Machine-learning estimates, not calculations

| Compound | Theory | Remark | Work of separation [J/m²] |
|---|---|---|---|
| cubic CaO(100)/rhombohedral NdAlO<sub>3</sub>(01-12) interface | estimated r2SCAN+rVV10 | - | 1 |
| cubic Ti<sub>3</sub>InN(100)/cubic SrPd<sub>2</sub>(100) interface | estimated r2SCAN+rVV10 | - | 2.62 |
| tetragonal VNi<sub>3</sub>(101)/SiO<sub>2</sub>(101) (P4<sub>1</sub>2<sub>1</sub>2) interface | estimated r2SCAN+rVV10 | this method failed a lab check: work of separation | 2.65 |
| hexagonal Be(0001)/tetragonal SrZnF<sub>4</sub>(001) interface | estimated r2SCAN+rVV10 | this method failed a lab check: work of separation | 0.72 |
| cubic GaAs(111)B/trigonal CaCd<sub>2</sub>Sb<sub>2</sub>(0001) interface | estimated r2SCAN+rVV10 | - | 1.11 |
| tetragonal ZrAl<sub>3</sub>(001)/monoclinic Ni<sub>3</sub>Sn<sub>4</sub>(001) interface | estimated r2SCAN+rVV10 | - | 2.75 |
| tetragonal AgAlTe<sub>2</sub>(110)/orthorhombic BeSiN<sub>2</sub>(100) interface | estimated r2SCAN+rVV10 | - | 1.81 |
| W(111) (Im-3m)/hexagonal Ta<sub>5</sub>N<sub>6</sub>(0001) interface | estimated r2SCAN+rVV10 | - | 3.63 |
| I4/mcm Ta5Si3(110) on P42/n Nb3Si(110) | estimated r2SCAN+rVV10 | - | 5.06 |
| trigonal Ti<sub>2</sub>O(01-11)/rhombohedral NaInSe<sub>2</sub>(10-14) interface | estimated r2SCAN+rVV10 | this method failed a lab check: work of separation | 1.84 |
| cubic LaCd(110)/rhombohedral LaAlO<sub>3</sub>(10-14) interface | estimated r2SCAN+rVV10 | this method failed a lab check: work of separation | 1.81 |
| orthorhombic VB(010)/orthorhombic ZrSi<sub>2</sub>(010) interface | estimated r2SCAN+rVV10 | - | 4.85 |
| tetragonal Pt<sub>2</sub>Si(101)/orthorhombic Cu<sub>3</sub>Al(100) interface | estimated r2SCAN+rVV10 | - | 2.86 |
| CrB-type NbB(010) covered by Ir(001) | estimated r2SCAN+rVV10 | this method has passed no lab check, and failed one on pairs that react | 5.87 |
| rhombohedral KNdS<sub>2</sub>(10-14)/cubic BaF<sub>2</sub>(110) interface | estimated r2SCAN+rVV10 | - | 0.64 |
| cubic ZnSe(110)/cubic CrN(100) interface | estimated r2SCAN+rVV10 | - | 0.69 |